Predictions of a model fitted to DFT for possibly hypothetical materials:

With ML-r2SCAN meta-GGA, we obtain for trigonal ordered Cs0.5Na1.5S [P-3m1] an ε_∞ (r2SCAN) of 3.43.
With ML-r²SCAN+rVV10, we obtain for monoclinic sodium erbium iodide NaErI4 [P2/c] (remark: without LO-TO splitting) a highest optical phonon frequency at Γ of 174 cm⁻¹.
Calculations on monoclinic ordered TiRu2Sn0.5Ge0.5 [C2/m] with ML-HSE06 hybrid DFT yield a predicted band gap of 0.50 eV.
With ML-r2SCAN meta-GGA, we obtain for triclinic ordered Ba0.5Ca0.5TiO3 [P1] (remark: without LO-TO splitting) a highest optical phonon frequency at Γ of 804 cm⁻¹.
With ML-r2SCAN meta-GGA, we obtain for orthorhombic La-Mg compound LaMg3 [Pbcn] a predicted band gap of 0.00 eV.
With ML-G0W0 with spin-orbit coupling, we obtain for rhombohedral rubidium arsenide RbAs [R-3] a predicted band gap of 1.63 eV.
With ML-r²SCAN with hybrid band edges, we obtain for Lu0.5Zr0.5Te1.5N0.17 on top of Ge (remark: a learned potential made the glass; this method failed a lab check) an electron barrier from the semiconductor into the insulator of 1.50 eV.
With ML-r2SCAN meta-GGA, we obtain for tetragonal Zr-Ir-Pt compound Zr4IrPt [P4/mcc] an E_form of -0.77 eV per atom.
Calculations on orthorhombic copper cadmium tantalum oxide Cu3Cd2TaO6 [Aea2] with ML-r²SCAN+U yield an E_form of -1.55 eV per atom.
Calculations on monoclinic GeOSe [P2_1/c] with ML-r²SCAN+rVV10 yield an elastic shear modulus of 12.6 GPa.
With ML-r2SCAN meta-GGA, we obtain for the (0 1 0) surface of orthorhombic Cl4InSbZn2 [Pmn2_1] an ionization potential of 5.90 eV.
With ML-r2SCAN meta-GGA, we obtain for ZrO2 covered by HfTl, with 7 O/nm² at the interface (remark: a learned potential made the glass) an unrelaxed interfacial separation energy per unit area of 3.81 J m-2.
With ML-r²SCAN+rVV10 with HSE06 band edges, we obtain for HfH2(112) (I4/mmm)/La2O2S(01-11) (P-3m1) (remark: this method failed a lab check) an n-type Schottky barrier height of 0.64 eV.
With ML-HSE06 hybrid DFT, we obtain for Li on Cd's site in Sr2CdBiP [P21/m] (remark: further charges may be stable) a (0/-) CTL above the VBM of 0.00 eV.
Calculations on Sc3RuC4 in contact with AlGaAs2(001) with ML-r2SCAN meta-GGA yield an energy per unit interface area of -0.23 J m-2.
With ML-r2SCAN meta-GGA, we obtain for Nb3Sb on β-Ga2O3(-201) an energy per unit interface area of -0.86 J m-2.